the Sc/β-Ga2O3(100) interface was studied in ML-r2SCAN meta-GGA, where its interface energy equals -6.83 J/m².

Within ML-r2SCAN meta-GGA, the ZrMo2/CdTe(001) interface is found to have an interface energy of 0.57 J/m².

Hf2Cu on InAs(001) was studied in ML-r2SCAN meta-GGA, where its interface energy equals -0.19 J/m².

the Sc3Si5/ZnO(0001) interface was studied in ML-r2SCAN meta-GGA, where its interface energy equals -4.64 J/m².

Within ML-r2SCAN meta-GGA, ScAu on O-terminated diamond(110) is found to have an interface energy of -4.00 J/m².

Within ML-r2SCAN meta-GGA, the La2Ni3/InAs(110) interface is found to have an interface energy of -1.79 J/m².

Within ML-r2SCAN meta-GGA, Zr5Ge3 on InAs(110) is found to have an interface energy of 0.10 J/m².

Within ML-r2SCAN meta-GGA, the Pd3Sn/ZnS(110) interface is found to have an interface energy of 1.19 J/m².

NbPd3 on 4H-SiC(0001) was studied in ML-r2SCAN meta-GGA, where its interface energy equals 1.27 J/m².

Within ML-r2SCAN meta-GGA, the Er5Ga3/InAlP2(001) interface is found to have an interface energy of -1.51 J/m².

Within ML-r2SCAN meta-GGA, ScAl3 on Si(110), with segregated Ag is found to have an interface energy of 0.95 J/m².

Within ML-r2SCAN meta-GGA, FeCo2Si on Si(110), with segregated As is found to have an interface energy of 1.81 J/m².